# Properties predicted by machine learning for real and hypothetical materials (not calculations)

With ML-r2SCAN+rVV10, we obtain for Na(H<sub>3</sub>SbO<sub>4</sub>)(HSO<sub>4</sub>) [P2<sub>1</sub>] a Debye temperature from the first moment of the phonon density of states of 1466 K. With ML-r2SCAN+rVV10, we obtain for BaCuScS3 [Cmcm] a Debye temperature from the first moment of the phonon density of states of 358 K.